Machine-learning estimates, not calculations

estimated r2SCAN+rVV10 gives yttrium scandate (001)/sodium lutetium sulfide (101̄4) a work of interfacial separation of 1.07 J/m2. estimated r2SCAN+rVV10 gives distrontium silicide (001)/AlGaN₂ (100) [wurtzite (11-20)] a work of interfacial separation of 1.51 J/m2. estimated r2SCAN+rVV10 predicts that lanthanum tristannide (110)/aluminum (100) has a work of interfacial separation of 1.34 J/m2. estimated r2SCAN+rVV10 predicts that zinc (0001) in contact with carbon (0001) (graphite type) (remark: this method failed its lab check) has a work of separation (WoS) of 0.31 J/m2. estimated r2SCAN+rVV10 predicts that yttrium diboride (101̄0)/gallium phosphide (111)A (remark: this method failed a lab check: work of separation) has a work of interfacial separation of 2.86 J/m2. estimated r2SCAN+rVV10 predicts that C2/c Ta6S(10-1) on R-3c Fe2O3(01-12) (remark: this method failed a lab check: work of separation) has a work of interfacial separation of 2.96 J/m2. estimated r2SCAN+rVV10 predicts that Nb₃B₄ (001)/nickel monoboride (010) has a work of interfacial separation of 4.26 J/m2. estimated r2SCAN+rVV10 gives P4/mmm MnGa(001) on P63/mmc WS2(0001) (remark: this method failed a lab check: work of separation) a work of interfacial separation of 1.16 J/m2. estimated r2SCAN+rVV10 predicts that P21/m MoTe2(001) on F-43m CuBr(110) (remark: this method failed a lab check: work of separation) has a work of interfacial separation of 0.21 J/m2. estimated r2SCAN+rVV10 gives Ta₂AlC (0001)/zirconium trialuminide (101) a work of interfacial separation of 4.08 J/m2. estimated r2SCAN+rVV10 gives copper (111)/trinickel phosphide (110) a work of interfacial separation of 3.05 J/m2. estimated r2SCAN+rVV10 gives Pm-3m AuZn(111) on Cmmm Nb5B6(010) a work of interfacial separation of 3.58 J/m2.